Machine-learning estimates, not calculations

AlB2(10-12) on a TaO2(100) substrate was studied in ML-r2SCAN+rVV10, where its ideal work of separation equals 0.94 J m-2.
Within ML-r2SCAN+rVV10, PbS(100) on a GaO2H(100) substrate is found to have an ideal work of separation of 0.33 J m-2.
Within ML-r2SCAN+rVV10, TaN(11-20) [P-62m] on a Ca2Ge(100) substrate (remark: this method failed a lab check: work of separation) is found to have an ideal work of separation of 1.56 J m-2.
Ta5B6(010) on a WS2(0001) substrate was studied in ML-r2SCAN+rVV10 (remark: this method failed a lab check: work of separation), where its ideal work of separation equals 0.39 J m-2.